Machine-learning estimates, not calculations

Ta occupying one Al site immediately neighbouring one Si atom in place of a host Al atom in 2H-AlN was studied in ML-predicted HSE06, where its stabilization energy of the pair in Si_Al(+1) + Ta_Al(-1) → Si_Al–Ta_Al(0) equals 0.95 eV.
Within estimated HSE06 hybrid DFT, a pair made of an interstitial vanadium atom and a scandium-for-germanium substitution in rutile GeO₂ [P4₂/mnm] (remark: shallow levels aren't counted) is found to have an E(+/0) - E_VBM of 3.19 eV.
Ba(Al) diffusing via V(Al) carrying total charge -4 in Al2O3 (corundum) was studied in surrogate r2SCAN, where its activation energy for migration equals 2.77 eV.
Within surrogate HSE06, the first-neighbour pair formed by substitutional Te on the Si site and substitutional Ge on the Si site in 3C-SiC is found to have a binding energy at E_F = mid-gap of -0.08 eV.
Ga on O's site next to La on Ti's site in rutile TiO2 was studied in ML-HSE06 (remark: shallow levels aren't counted), where its thermodynamic +5/+4 level above the valence band equals 0.29 eV.
Within estimated HSE06, a nearest-neighbor pair of a copper atom at an interstitial site and sulfur replacing a silicon atom in silicon is found to have a pair binding energy (S_Si(0) + Cu_i(0) → S_Si–Cu_i(0)) of 1.14 eV.
Within ML-HSE06, titanium in place of one indium atom beside lanthanum in place of one indium atom in CuAu-I ordered InGaAs2 [P-4m2] (an ordered alloy) is found to have a binding energy for all-neutral constituents of 0.07 eV.
Within estimated HSE06, Br on O's site next to F on O's site in α-quartz SiO2 is found to have an energy gain upon Br_O(-1) + F_O(-1) → Br_O–F_O(-2) of 0.13 eV.
Within ML-r2SCAN, Lu substituting Ni and migrating via a Ni vacancy in Ni [Fm-3m] (fcc) is found to have an energy barrier for diffusion (excluding formation) of 1.49 eV.
A missing oxygen atom beside iron replacing a hafnium atom in monoclinic HfO2 was studied in ML-estimated HSE06, where its binding energy at E_F = mid-gap equals 1.36 eV.
Within ML-predicted HSE06, a Ta_Ga substitution beside N on the O site in β-Ga2O3 [C2/m] is found to have a fixed-charge binding energy for N_O(+2) + Ta_Ga(+2) → N_O–Ta_Ga(+4) of -1.71 eV.
Al on the Ga site paired with a Co_i interstitial in wurtzite GaN [P63mc] was studied in ML-HSE06, where its binding energy, neutral complex from neutral partners equals 0 eV.
N(O) diffusing via V(O) with charge +1 in ZrO2 (tetragonal) was studied in ML-estimated r2SCAN, where its energy barrier for diffusion (excluding formation) equals 1.12 eV.
Au_Pt–V_Pt pair in Pt [Fm-3m] (fcc) was studied in ML-estimated r2SCAN, where its migration energy equals 1.44 eV.
Mobile interstitial Fe, q = 0 in bulk 2H-WSe2 was studied in surrogate r2SCAN, where its kinetic barrier to long-range diffusion equals 1.09 eV.
A single Cu interstitial and the N_i defect side by side in Hf0.5Zr0.5O2 in hafnia's polar orthorhombic form, with Hf and Zr in alternate (001) planes was studied in ML-estimated HSE06, where its neutral-state association energy equals 3.03 eV.
Within ML-HSE06, Ga on C's site next to interstitial C in diamond (C) (remark: shallow levels aren't counted) is found to have a transition level for -1/-2 relative to the VBM of 4.3 eV.
Substitutional Sc on the Ga site directly beside the Mg-on-Ga substitution in InGaZnO4 [P2/m] (an ordered alloy) was studied in ML-predicted HSE06, where its binding energy in the neutral charge state equals 0.05 eV.
Within ML-predicted HSE06, a N_O substitution beside Be at an In site in bixbyite In2O3 (remark: shallow levels aren't counted) is found to have a +2/+1 level relative to the VBM of 2.01 eV.
Within estimated HSE06, the first-neighbour pair formed by Cu on the Ge sublattice and the Li_i defect in diamond-cubic Ge is found to have a charge-neutral pair binding energy of 1.31 eV.
Ta migration by the interstitial mechanism in ZrSiO4 [I41/amd] (zircon-type, charge +5) was studied in ML-estimated r2SCAN, where its diffusion barrier equals 1.1 eV.